Surrogate-model predictions

{"compound": "CuAu-type InGaAs2", "system": "Ge on Ga's site next to interstitial F, an ordered alloy", "method": "ML-predicted HSE06", "binding energy (positive if they attract) (Ge_Ga(+1) + F_i(-1) → Ge_Ga–F_i(0)) [eV]": 0.38}
{"compound": "monoclinic ZrO2", "system": "Mo replacing a Zr atom beside Ca on the Zr site", "method": "ML-estimated HSE06", "binding energy at E_F = the conduction band's bottom [eV]": -0.28}
{"compound": "4H-SiC", "system": "first-neighbour pair formed by Ge on the Si sublattice and the Ni interstitial", "method": "estimated HSE06", "complex binding energy with E_F at the conduction band's bottom [eV]": 0.07}
{"compound": "β-Si3N4", "space_group": "P63/m", "system": "tin in place of one silicon atom next to a V_N vacancy", "method": "surrogate HSE06", "binding energy (positive if they attract) (Sn_Si(0) + v_N(+3) → Sn_Si–v_N(+3)) [eV]": 0.86}
{"compound": "zinc-blende InP", "system": "complex of Al on the In site and a Ga atom occupying a P site", "method": "ML-predicted HSE06", "charge-conserving binding energy for Al_In(0) + Ga_P(0) → Al_In–Ga_P(0) [eV]": 0.22}
{"compound": "monoclinic HfO2", "system": "Sr in place of one Hf atom paired with interstitial Fe", "method": "ML-predicted HSE06", "charge-conserving binding energy for Sr_Hf(-2) + Fe_i(+1) → Sr_Hf–Fe_i(-1) [eV]": 0.85}
{"compound": "ZnO", "space_group": "P63mc", "system": "interstitial Sn diffusion, wurtzite, charge 0", "method": "estimated r2SCAN", "migration energy [eV]": 0.97}
{"compound": "HfZrO4", "space_group": "Pc", "system": "Al replacing a Hf atom paired with a Sc_Zr substitution, an ordered alloy", "method": "estimated HSE06", "pair binding energy (Al_Hf(+1) + Sc_Zr(+1) → Al_Hf–Sc_Zr(+2)) [eV]": 1.12}
{"compound": "zircon-type HfSiO4", "system": "Zr_Si-Ni_i complex", "method": "ML-estimated HSE06", "binding energy associated with Zr_Si(0) + Ni_i(+3) → Zr_Si–Ni_i(+3) [eV]": 0.39}
{"compound": "Y2O3", "space_group": "Ia-3", "system": "As migration by the vacancy mechanism, bixbyite, on O's site, paired with a vacancy of O, charge +1", "method": "estimated r2SCAN", "long-range migration barrier [eV]": 2.23}
{"compound": "zinc-blende ZnSe", "system": "+4 state of Zr(i)", "method": "ML-predicted HSE06", "migration enthalpy [eV]": 1.85}
{"compound": "hexagonal La2O3", "system": "-1 state of Ta_La bound to a nearest-neighbour La vacancy", "method": "ML-predicted r2SCAN", "migration barrier [eV]": 2.14}
{"compound": "zincblende gallium(III) antimonide", "system": "titanium incorporated on the gallium sublattice adjacent to an interstitial vanadium atom", "method": "surrogate HSE06", "binding energy of the complex for Ti_Ga^+1 + vanadium_i^0 + e⁻ → (Ti_Ga–vanadium_i)^0 (isolated defects minus complex) [eV]": 0.33}
{"compound": "zinc-blende GaP", "system": "complex of interstitial O and interstitial O", "method": "ML-estimated HSE06", "binding energy with the Fermi level at the valence band's top [eV]": 0.47}
{"compound": "zinc-blende AlAs", "space_group": "F-43m", "system": "Li on Al's site next to Mo on Al's site", "method": "estimated HSE06", "binding energy (positive if they attract) (between neutral defects) [eV]": 1.88}
{"compound": "CaF2", "space_group": "Fm-3m", "system": "Hf on Ca's site next to interstitial F", "method": "ML-predicted HSE06", "association energy for Hf_Ca(+1) + F_i(-1) → Hf_Ca–F_i(0) [eV]": 0.86}
{"compound": "Ru", "system": "Al on Ru moving with a neighbouring V_Ru, hcp", "method": "estimated r2SCAN", "migration energy [eV]": 2.12}
{"compound": "rutile GeO2", "system": "complex of Al at a Ge site and La at a Ge site", "method": "ML-estimated HSE06", "complex binding energy for total charge +1 [eV]": 1.11}
{"compound": "SnO", "system": "Br_i^+1, tetragonal", "method": "ML-r2SCAN", "kinetic barrier to long-range diffusion [eV]": 0.75}
{"compound": "GaN", "system": "complex formed by Nb at the Ga position and vanadium at an interstitial site", "method": "ML-estimated hybrid DFT (HSE06)", "remark": "shallow levels aren't counted", "transition level below conduction band (+4/+3) [eV]": 2.19}
{"compound": "zircon, ZrSiO4", "system": "Ti_Zr-V_O complex", "method": "surrogate HSE06", "binding energy of the neutral pair [eV]": 0.41}
{"compound": "silicon", "system": "substitutional S on the Si site immediately neighbouring substitutional Ag on the Si site", "method": "estimated HSE06", "remark": "shallow levels aren't counted", "transition level above valence band (0/-1) [eV]": 0.94}
{"compound": "θ-Al2O3", "system": "complex of a scandium atom occupying an aluminum site and interstitial sodium", "method": "ML-predicted HSE06", "binding energy with the Fermi level at the conduction band's bottom [eV]": 0.81}
{"compound": "cubic diamond (C)", "system": "1NN complex of the Pt-on-C substitution with interstitial C", "method": "estimated HSE06", "binding energy (positive if they attract) (between neutral defects) [eV]": 4.2}